Estimates, from a fitted model

Columns: ML-estimated characteristic Debye temperature [K]; ML-estimated mean atomic volume [Å³]; ML-estimated melting point [K]; ML-estimated maximum zone-centre phonon frequency [cm⁻¹]; ML-estimated formation enthalpy [eV/atom]
Lu2CuAl3: 341, 18.8, 1504, 355, -0.50
PrRh4B: 327, 15.1, 1899, 490, -0.58
MnFe2Bi6Se12: 164, 26, 986, 217, -0.38
Dy5Ga2Si: 250, 25, 1579, 258, -0.67
LaIr3OsP12: 445, 16.0, 1786, 508, -0.76
K8HgRu3Br22: 131, 31, 702, 258, -1.19
hexagonal FeSc6Se2 (P-62m): 324, 20, 1672, 278, -0.91
Sn0.9Bi1.1Cu: 170, 24, 608, 165, 0.01
Ca2.4Ag0.6ReO5F2: 333, 13.4, 1323, 934, -2.68
YRe2GeC: 303, 15.8, 2107, 652, -0.39
CsCl0.9I0.1Cu5V2O10: 316, 14.7, 1260, 912, -1.53
BaCu2SiS2Se2: 272, 22, 1252, 495, -1.02
Zr2Fe3Ge: 405, 14.9, 1870, 321, -0.50
Yb2Pt3Si5: 295, 16.8, 1711, 426, -0.91
Na11LiLu4O16: 416, 12.8, 1402, 670, -2.26
HfPtTiVZr: 269, 18.0, 1710, 301, -0.55
GaSiS: 309, 21, 1225, 475, -0.70
CsTbCdS3: 198, 28, 1476, 313, -1.68
Ba2OsPdO6: 291, 13.9, 1709, 699, -1.97
monoclinic FeBr2.85Cl0.15 (P21/c): 152, 28, 583, 314, -0.70
Zr5Ge1.27Ru1.73: 303, 19.2, 1943, 261, -0.68
Lu4Te8Pt2: 169, 29, 1586, 170, -1.10
Sb3Ge7: 259, 24, 673, 217, 0.03
KRe2O6: 358, 13.6, 1509, 821, -1.79